# Approximate values from a learned model for materials that may not exist

Compound & Symmetry & Functional & Magnetic moment [μB/atom] \\
\hline
GeMg$_{2}$S$_{4}$Zn & I$\bar{4}$2m & ML-r²SCANh & 0.000 \\
ordered Na$_{0.875}$Li$_{0.125}$GeSbTe$_{3}$ & Imm2 & ML-DFT (r2SCAN) & 0.000 \\
Ru4WC5 & C2/m & ML-DFT (r2SCAN) & 0.000 \\
HfMg$_{4}$N$_{4}$ & C2/c & ML-DFT (r2SCAN) & 0.000 \\
Fe$_{15}$PPt$_{40}$ & P1 & ML-DFT (r2SCAN) & 1.139 \\
BaIn$_{6}$LaY$_{8}$ & P4/mmm & ML-DFT (r2SCAN) & 0.001 \\
SeTa & Cmce & ML-DFT (LDA) & 0.000 \\
Cd3TeS2 & Cc & ML-DFT (r2SCAN) & 0.000 \\